Estimated by a model fitted to DFT

ML-estimated HSE06 gives the first-neighbour pair formed by Zn on the Si sublattice and Be on the Si sublattice in α-quartz SiO2 a binding energy (Fermi level at mid-gap) of -1.34 eV.

ML-HSE06 gives the F_Se-P_Se pair in 2H-WSe2 (P63/mmc) an energy gain upon F_Se(0) + P_Se(-1) → F_Se–P_Se(-1) of 0.18 eV.

ML-HSE06 predicts that nitrogen substituting for oxygen next to a chromium atom at an interstitial site in HfZrO4 (Pc) (an ordered alloy) has a binding energy with pair and constituents neutral of 2.56 eV.

ML-predicted HSE06 gives interstitial Co next to interstitial Cu in diamond cubic Si (Fd-3m) (remark: shallow levels aren't counted) a transition level above valence band (+2/+1) of 0.55 eV.

estimated HSE06 predicts that the nearest-neighbour pair of substitutional P on the B site and one O atom in place of a host N atom in cubic BN (remark: shallow levels aren't counted) has a ε(+1/-1) − E_V of 4.8 eV.

ML-predicted HSE06 predicts that substitutional Be on the W site adjacent to substitutional B on the W site in bulk 2H-WS2 (remark: shallow levels aren't counted) has a transition level above valence band (-2/-3) of 1.2 eV.

surrogate HSE06 predicts that one Y atom in place of a host Al atom and the Na_i defect on neighbouring sites in w-AlN has a reaction energy gain for Y_Al(0) + Na_i(+1) → Y_Al–Na_i(+1) of 0.19 eV.

ML-HSE06 gives an extra H atom between lattice sites adjacent to one Nb atom in place of a host In atom in zinc-blende InP a binding energy associated with Nb_In(+2) + H_i(+1) → Nb_In–H_i(+3) of -0.5 eV.